Estimates, from a fitted model

Columns: ML-estimated elastic constant C44 [GPa]; ML-estimated hardness [GPa]; ML-estimated thermal conductivity k [W/mK]
TeI6 (space group Im-3m): 8 0.60 0.53
Ba0.9Sr0.1O: 36 3.6 1.29
HfNi2B2C: 80 12 20.4
Al2Ag (space group Fm-3m): 25 4.2 112
Ba0.72Cd5.28HfO8 (space group Fm-3m): 50 5.6 1.78
Al0.8Cr0.2: 73 4.8 5.01
Ti1.2Mn1.8: 80 8 16.7
Cu2SiO4: 49 7.4 5.4
Ti3B: 80 10 15.9
MnSi2: 120 12 10.3
Zn4Ta2O9: 56 7.5 3.33
Cr3Sb7: 40 3.7 3.51
Na24Ga136: 19 3.2 26.0
VGaO4: 50 8 3.86
C0.6N1.4: 5.7 2.2 8.8
Nb0.7Mo0.3: 39 2.9 66
Tc0.96B0.04: 100 6.3 30.2
Mg0.53Nb0.47PbS3: 25 1.7 0.64
Fe2RhBO6: 80 12 9.0
SN2: 3.9 1.4 6.7
Sr0.03Mg0.97B2: 80 17 99
Fe23B5.88F0.12: 100 10 14.3
In2Fe: 37 3.1 8.4
Fe0.33Ni0.67: 110 1.4 131